Estimated by a model fitted to DFT

{"formula": "film of Ni(110) on YSF(0001)", "xc": "ML-estimated r²SCAN+rVV10", "remark": "this method failed a lab check: work of separation", "work of separation [J/m²]": 0.9}
{"formula": "film of CuSe2(010) on ScNiBi(110)", "xc": "ML-estimated r²SCAN+rVV10", "remark": "this method failed a lab check: work of separation", "work of separation [J/m²]": 1.57}
{"formula": "film of Ta2B(101) on MgI2(0001)", "xc": "ML-estimated r²SCAN+rVV10", "remark": "this method failed a lab check: work of separation", "work of separation [J/m²]": 0.55}
{"formula": "film of Zr3Te(110) on RbF(100)", "xc": "ML-estimated r²SCAN+rVV10", "remark": "this method failed a lab check: work of separation", "work of separation [J/m²]": 0.78}
{"formula": "film of Nb(110) on Ca2SnO4(010)", "xc": "ML-estimated r²SCAN+rVV10", "remark": "this method failed a lab check: work of separation", "work of separation [J/m²]": 3.67}
{"formula": "film of RuAl(110) on tetragonal BaTiO3(210)", "xc": "ML-estimated r²SCAN+rVV10", "remark": "this method failed a lab check: work of separation", "work of separation [J/m²]": 1.75}
{"formula": "film of MgB9N(10-11) on KAgO(110)", "xc": "ML-estimated r²SCAN+rVV10", "work of separation [J/m²]": 1.67}
{"formula": "P42/mnm MgH2(101) on Fm-3m K2O(111)", "xc": "ML-estimated r²SCAN+rVV10", "work of separation [J/m²]": 0.27}
{"formula": "film of TaAs2(20-1) on HfRu(111)", "xc": "ML-estimated r²SCAN+rVV10", "work of separation [J/m²]": 3.46}
{"formula": "Cd(0001) on VB(101) (CrB structure)", "xc": "ML-estimated r²SCAN+rVV10", "remark": "this method has passed no lab check, and failed one on pairs that react", "work of separation [J/m²]": 1.94}
{"formula": "Fm-3m Mg2Sn(111) on R-3m Ca2PI(0001)", "xc": "ML-estimated r²SCAN+rVV10", "work of separation [J/m²]": 0.24}
{"formula": "Nb(110) on MoSi2(101) (molybdenum disilicide structure)", "xc": "ML-estimated r²SCAN+rVV10", "remark": "this method has passed no lab check, and failed one on pairs that react", "work of separation [J/m²]": 4.2}